Approximate values from a learned model for materials that may not exist (not calculations):

## GeP3 (space group R-3m)
ML-r²SCAN+rVV10, quasi-harmonic to first order results
average linear CTE at 300 K (r2SCAN): 11 ppm/K

## HfSi₃ in contact with a-Al₂O₃
ML-DFT-r2SCAN results
remark: a learned potential made the glass; this method failed a lab check
effective work function: 4.1 eV

## magnesium niobate (space group Pca2₁), magnesium self-interstitial (Mgᵢ), defect formation energy minimized over growth conditions
ML-r²SCAN with HSE06 band edges results
remark: further charges may be stable
defect formation energy at mid-gap: -1.7 eV

## Sc-Al-Bi compound Sc₅Al₂Bi (space group I4/mcm)
ML-DFT-r2SCAN results
predicted bandgap energy: 0.0 eV

## a-Si₀.₄₄Ga₀.₃Al₀.₂₆O₁.₇₂
ML-DFT-r2SCAN results
remark: a learned potential made the glass
E_form: -2.8 eV/atom

## radium arsenide (Ra₂As) (space group P3̄m1), neutral missing arsenic atom (V_As), at the As-rich extreme
ML-r²SCAN+rVV10 results
defect formation enthalpy ΔHf: 3.2 eV

## β-Al1.25In0.25Ga0.5O3/β-Al0.75Ga1.25O3 on β-Al0.25Ga1.75O3(010)
an ML model of a dielectric-dependent hybrid + SOC results
remark: this method failed a lab check
ΔEc (β-Al₀.₇₅Ga₁.₂₅O₃ relative to β-Al₁.₂₅In₀.₂₅Ga₀.₅O₃): 0.0 eV

## Hf₂Au/Ga₂AsP(001)
ML-r²SCAN with HSE06 band edges results
remark: this method failed a lab check
n-type SBH: 0.8 eV

## ordered FeIn₀.₅Al₀.₅O₃ (space group P3̄m1)
ML-DFT-r2SCAN results
predicted bandgap energy: 1.4 eV

## iron(110)/N-terminated tungsten carbide-type tantalum nitride (0001) interface
ML-r²SCAN+rVV10 results
remark: this method failed a lab check
interfacial cleavage energy: 5.0 J m⁻²

## silver manganese vanadium oxide (AgMnVO₄) (space group P4₃22), (110) surface plane
an ML model of the study of adsorption in HSE06+D4 (starting from r²SCAN's structures) results
E_ads of H₂O (HSE06+D4): -0.9 eV

## SrNi₂AsP (space group I4mm)
ML-DFT-r2SCAN results
plasma energy ħω_p: 4.7 eV

## CaAgSbTe3 (space group P21/m)
ML-r²SCAN+rVV10 results
bulk elastic modulus: 37 GPa

## Li8Ce7Ge10 (space group Cmmm), Li and Ce on each other's sites, charge: 0
ML-DFT-r2SCAN results
energy required to interchange two atoms on nearby lattice sites: 1.5 eV

## Y(OH)2Cl (space group R-3)
ML-r²SCANh results
optical dielectric constant: 3.0

## HfAs2O7 (space group P21), (100) surface
ML-DFT-r2SCAN results
E_vac − E_VBM: 8.8 eV

## molybdenum trioxide (100)/InGaN₂(100) [wurtzite (11-20)] interface
ML-r²SCAN+rVV10 with HSE06 band edges results
ΔEv (MoO₃ relative to InGaN₂): -2.4 eV

## interface of Hg₀.₀₆₂₅Zn₀.₉₃₇₅Se₀.₁₈₇₅Te₀.₈₁₂₅ with AlAsSb (Sb content 68.75%), (001) orientation, at the in-plane lattice constant of InAs₀.₆₂₅Sb₀.₃₇₅
ML-HSE06 + SOC results
remark: this method failed a lab check
ΔEc (AlAs₀.₃₁₂₅Sb₀.₆₈₇₅ relative to Hg₀.₀₆₂₅Zn₀.₉₃₇₅Se₀.₁₈₇₅Te₀.₈₁₂₅): 0.1 eV

## interface of InGaAs (In content 37.5%) with gallium arsenide, (001) orientation, at the in-plane lattice constant of In₀.₁₂₅Ga₀.₈₇₅As
ML-HSE06 + SOC results
remark: this method failed a lab check
ΔEc (GaAs relative to In₀.₃₇₅Ga₀.₆₂₅As): 0.3 eV

## CaPd₂(PO₄)₂ (space group P1̄)
ML-r²SCAN+U results
remark: without LO-TO splitting
highest Γ-point phonon frequency: 1158 cm^-1

## amorphous In45Sn30Ga25 oxide
ML-r²SCAN+rVV10 results
remark: a learned potential made the glass
Young's modulus of elasticity: 117 GPa

## La-Zn-Cu compound LaZnCu (space group P6̄2m)
ML-DFT-r2SCAN results
plasma energy ħω_p: 3.5 eV

## PbRa2GeN4 (space group Pmn21), (010) surface
ML-DFT-r2SCAN results
E_vac − E_VBM: 2.6 eV

## barium actinium silver fluoride (Ba₂AcAgF₈) (space group I4/mmm), (110) surface plane
ML-DFT-r2SCAN results
γ_surf: 0.5 J m⁻²

## amorphous La₁₁Nb₇₅P₁₄ alloy
ML-DFT-r2SCAN results
remark: a learned potential made the glass; the modulus is about 15% above a fully relaxed glass's
Young's modulus of elasticity: 101 GPa

## osmium(0001) contact to single-layer zirconium diselenide
ML-r²SCAN+rVV10 results
work of separation without relaxation: 1.5 J m⁻²

## indium copper fluoride (InCuF₃) (space group C2/m)
ML-r²SCAN+U+rVV10 results
electron effective mass m*: 1.9 m0

## cobalt aluminide (110)/bismuth oxyfluoride (001) contact
ML-r²SCAN+rVV10 with HSE06 band edges results
remark: this method failed a lab check
n-type SBH: 0.6 eV

## interface of gallium arsenide with AlGaAs (Al content 18.75%), (001) orientation, at the in-plane lattice constant of InP
ML-HSE06 + SOC results
remark: this method failed a lab check
ΔEv (GaAs relative to Al₀.₁₈₇₅Ga₀.₈₁₂₅As): 0.1 eV

## NaC6 (space group R-3m)
ML-DFT-r2SCAN results
bulk elastic modulus: 128 GPa

## 2L-MoO₃
ML-r²SCAN+rVV10 results
remark: this method failed a lab check
reversible work of separation per unit interface area: 0.38 J m⁻²

## Cu₃B₃Rh (space group P3m1)
ML-DFT-r2SCAN results
remark: without LO-TO splitting
highest Γ-point phonon frequency: 821 cm^-1